Compound; Space group; System; Functional; Result
RhInGa; Pnma; (011) surface; ML-r2SCAN meta-GGA; adsorption energy of CO calculated with the r²SCAN functional -1.42 eV
Co₁₀Se₃Si₃₀ (0001); R3̄m; -; ML-r2SCAN meta-GGA; oxygen adsorption energy calculated with the r²SCAN functional 0.39 eV
TiWRe (0 1 0); Cmcm; -; an ML model of the study of adsorption in HSE06+D4 (starting from r2SCAN's structures); H adsorption energy (HSE06+D4) -1.29 eV
RhSb (1 0 0); P2₁3; -; ML-r2SCAN meta-GGA; sulfur adsorption energy calculated with the r²SCAN functional -0.32 eV